Estimates for ideal, clean interfaces

{"formula": "cubic ZnS(100) covered by Rh(111)", "xc": "ML-estimated r²SCAN+rVV10", "remark": "this method failed a lab check: work of separation", "work of separation (WoS) [J/m²]": 2.33}
{"formula": "V-ended V3Si(001) with a Pt3Sn(111) overlayer", "xc": "ML-estimated r²SCAN+rVV10", "remark": "this method has passed no lab check, and failed one on pairs that react", "interfacial cleavage energy [J/m²]": 4.1}
{"formula": "Pm-3m PdCu3(111) on Fm-3m PbTe(111)", "xc": "ML-estimated r²SCAN+rVV10", "remark": "this method failed a lab check: work of separation", "work of separation (WoS) [J/m²]": 1.3}
{"formula": "Pt3Te4(0001) covered by LaZn5(0001)", "xc": "ML-estimated r²SCAN+rVV10", "work of separation (WoS) [J/m²]": 1.1}
{"formula": "Ca3VN3(010) covered by Th3N4(0001)", "xc": "ML-estimated r²SCAN+rVV10", "work of separation (WoS) [J/m²]": 1.13}
{"formula": "Pnma ZrGe(010) on Pm-3m HoHg(100)", "xc": "ML-estimated r²SCAN+rVV10", "work of separation (WoS) [J/m²]": 2.76}
{"formula": "I-4 Ni3P(110) on I-42d CuGaTe2(110)", "xc": "ML-estimated r²SCAN+rVV10", "remark": "this method failed a lab check: work of separation", "work of separation (WoS) [J/m²]": 1.28}
{"formula": "Fd-3m LaRh2(100) on Fm-3m Pd(110)", "xc": "ML-estimated r²SCAN+rVV10", "work of separation (WoS) [J/m²]": 4.02}
{"formula": "YbIn(100) covered by cubic TaN(100)", "xc": "ML-estimated r²SCAN+rVV10", "work of separation (WoS) [J/m²]": 1.65}
{"formula": "ZrSiSe(001) covered by TaS2(0001)", "xc": "ML-estimated r²SCAN+rVV10", "work of separation (WoS) [J/m²]": 0.3}
{"formula": "P63/mmc Dy(0001) on I4/mmm SrGa4(112)", "xc": "ML-estimated r²SCAN+rVV10", "work of separation (WoS) [J/m²]": 2.1}
{"formula": "cubic ZrO2(110) covered by Ti2O3(01-12)", "xc": "ML-estimated r²SCAN+rVV10", "remark": "this method failed a lab check: work of separation", "work of separation (WoS) [J/m²]": 2.23}
{"formula": "rutile-structured TiO2(101) with a Na(110) overlayer", "xc": "ML-estimated r²SCAN+rVV10", "remark": "this method failed a lab check: a work of adhesion's change between two substrates", "interfacial cleavage energy [J/m²]": 1.2}
{"formula": "Nb4N5(100) covered by Tc(10-11)", "xc": "ML-estimated r²SCAN+rVV10", "work of separation (WoS) [J/m²]": 3.29}
{"formula": "Y2Ti2O7(100) covered by CsCuO(100)", "xc": "ML-estimated r²SCAN+rVV10", "work of separation (WoS) [J/m²]": 0.99}
{"formula": "Pm-3m TmIn3(100) on P-3m1 Ni2In3(01-11)", "xc": "ML-estimated r²SCAN+rVV10", "work of separation (WoS) [J/m²]": 1.84}
{"formula": "P63/mmc Re(0001) on I41md TaAs(001)", "xc": "ML-estimated r²SCAN+rVV10", "work of separation (WoS) [J/m²]": 5.3}
{"formula": "NaInSe2(10-14) covered by Cu(111)", "xc": "ML-estimated r²SCAN+rVV10", "remark": "this method failed a lab check: work of separation", "work of separation (WoS) [J/m²]": 1.11}
{"formula": "BaAl2O4(10-10) covered by YB12(111)", "xc": "ML-estimated r²SCAN+rVV10", "remark": "this method failed a lab check: work of separation", "work of separation (WoS) [J/m²]": 1.82}
{"formula": "cubic CdS(110) covered by PtSi(100)", "xc": "ML-estimated r²SCAN+rVV10", "remark": "this method failed a lab check: work of separation", "work of separation (WoS) [J/m²]": 1.66}
{"formula": "Nb(100) covered by MnIr(110)", "xc": "ML-estimated r²SCAN+rVV10", "work of separation (WoS) [J/m²]": 4.35}
{"formula": "P-3m1 Mg3Sb2(10-11) on Fm-3m PbTe(111)", "xc": "ML-estimated r²SCAN+rVV10", "work of separation (WoS) [J/m²]": 0.69}
{"formula": "Pd(100) covered by α-W(111)", "xc": "ML-estimated r²SCAN+rVV10", "work of separation (WoS) [J/m²]": 4.88}
{"formula": "Mg(10-10) covered by HfN(100)", "xc": "ML-estimated r²SCAN+rVV10", "work of separation (WoS) [J/m²]": 1.54}